# Neural-network predictions for possibly hypothetical materials

Formula, Symmetry, Case, Method, Remark, Result
CeBS₃ (cerium thioborate), No. 33, "neutral sulfur monovacancy, in the sulfur-rich limit", ML-r2SCAN, -, E_form 3.17 eV
I41/amd ZrSiO4(110) on Pmn21 Te2SO7(010), -, -, ML-r2SCAN+rVV10 with HSE06 band edges, -, band offset VBM(ZrSiO₄) − VBM(Te₂SO₇) 0.98 eV
Zr2W7Si10, I4/mmm, "neutral Si vacancy, Si-rich", ML-r2SCAN, -, E_form 1.72 eV
Mg₂CdNiSe₄, No. 121, (102) surface, ML-r2SCAN, -, IP 5.68 eV
"In₀.₂₅Al₀.₅Ga₀.₂₅As₀.₆₂₅Sb₀.₃₇₅–InₓAl₁₋ₓAs (x = 0.6875) heterointerface, coherently strained to (001)-oriented In₀.₆₂₅Ga₀.₃₇₅As₀.₅Sb₀.₅", -, -, ML-HSE06 with spin–orbit coupling, this method failed a lab check, band offset CBM(In₀.₆₈₇₅Al₀.₃₁₂₅As) − CBM(In₀.₂₅Al₀.₅Ga₀.₂₅As₀.₆₂₅Sb₀.₃₇₅) -0.40 eV
IrMn/a-Al₂O₃ stack, -, -, ML-r2SCAN, a learned potential made the glass, work of adhesion Wad for rigid separation 1.80 J/m²
Zr₂Co₆B, No. 225, (111) surface, ML-RPBE, -, E_ads(H) from RPBE -0.79 eV
Ni₇Rh₂B, No. 63, -, ML-r2SCAN, -, bulk modulus B0 224 GPa
AgHg₂AlTe₄, No. 121, aluminum-on-mercury antisite defect, ML-r2SCAN+rVV10 with HSE06 band edges, further charges may be stable, E(+/0) - E_VBM 0.95 eV
Li₂Al₂GaSi, No. 127, -, ML-r2SCAN, -, room-temperature resistivity 14.2 micro-ohm cm
Ru₃Bi/a-Al₂O₃ stack, -, -, ML-r2SCAN, a learned potential made the glass; this method failed a lab check, gate electrode EWF 4.30 eV
fcc Rh(111)/pyrochlore La₂Zr₂O₇(110), -, -, ML-r2SCAN+rVV10, this method failed a lab check, work of separation 1.02 J/m²
Ta₄O₅, No. 137, "neutral oxygen monovacancy, in the oxygen-rich limit", ML-r2SCAN, -, E_form 5.19 eV
InP(110) covered by VPd₃, -, -, ML-r2SCAN, -, energy per unit interface area -0.02 J/m²
BAsO₄ (boron arsenate), No. 14, -, ML-r2SCAN+rVV10, -, bulk modulus B0 55 GPa
SrLa₂Si₂, No. 127, (100) surface, ML-RPBE, -, E_ads(N) from RPBE -1.79 eV